Surrogate-model predictions

At the ML-predicted DFT-HSE06 level, Ba on Ga's site next to Fe on Ga's site in wurtzite GaN (space group P63mc) shows a binding energy (positive if they attract) (Ba_Ga(-1) + Fe_Ga(0) → Ba_Ga–Fe_Ga(-1)) of 0.17 eV. At the ML-predicted DFT-HSE06 level, Al on N's site next to Be on Al's site in wurtzite AlN (space group P63mc) shows a binding energy (positive if they attract) (between neutral defects) of 3.83 eV. According to ML-estimated DFT-HSE06, an Al–vacancy defect pair (Al_Hf–V_Hf) in orthorhombic HfO2 (space group #29) has a binding energy (positive if they attract) (Fermi level at mid-gap) of -0.02 eV. At the ML-DFT-HSE06 level, Ga on Se's site next to interstitial Cr in zinc-blende ZnSe (space group F-43m) shows a binding energy (positive if they attract) (Ga_Se(+1) + Cr_i(+1) → Ga_Se–Cr_i(+2)) of 0.76 eV. According to ML-predicted DFT-HSE06, a Nb–Si defect pair (Nb_In–Si_In) in monoclinic ZnGaInO4 (space group #10) (an ordered alloy) has a binding energy (positive if they attract) (Nb_In(+2) + Si_In(+1) → Nb_In–Si_In(+3)) of -0.22 eV. According to ML-DFT-HSE06, S on O's site next to interstitial Na in alpha-Al2O3 (space group R-3c) has a binding energy (positive if they attract) (S_O(0) + Na_i(-1) → S_O–Na_i(-1)) of 0.66 eV. According to ML-predicted DFT-HSE06, a Ba–C defect pair (Ba_Ge–C_O) in alpha-quartz GeO2 (space group #152) has a binding energy (positive if they attract) (between neutral defects) of 4.55 eV. According to ML-estimated DFT-HSE06, an Al–Cl defect pair (Al_Si–Cl_C) in 3C-SiC has a binding energy (positive if they attract) (Al_Si(-1) + Cl_C(+2) → Al_Si–Cl_C(+1)) of 1.69 eV. According to ML-estimated DFT-HSE06, an Au–Y defect pair (Au_Si–Y_Si) in Si-I has a binding energy (positive if they attract) (Fermi level at the conduction band's bottom) of 0.95 eV. At the ML-estimated DFT-HSE06 level, a vacancy of Ga next to interstitial Li in β-Ga2O3 (space group C2/m) shows a binding energy (positive if they attract) (v_Ga(-2) + Li_i(+1) → v_Ga–Li_i(-1)) of 2.42 eV. At the ML-DFT-HSE06 level, C on O's site next to a vacancy of O in cubic Y2O3 (space group Ia-3) shows a binding energy (positive if they attract) (C_O(+2) + v_O(+2) → C_O–v_O(+4)) of -0.17 eV. At the ML-predicted DFT-HSE06 level, a Sc–Si defect pair (Sc_In–Si_O) in bixbyite In2O3 (space group #206) shows a binding energy (positive if they attract) (Sc_In(0) + Si_O(+6) → Sc_In–Si_O(+6)) of 0.73 eV.